# Values estimated by a neural network for materials that may not exist (not simulated directly)

Calculations on MgAlSiAs3 in C2221 with ML-HSEsol yield an ε_s of 10.4.
With ML-HSE06 on a learned potential's paths, we obtain for Vac_{Sr} migration in Sr2MnCr3Ge2O15 in P-421m (ion charge: 2, path: the easiest) an E_m of 2.35 eV.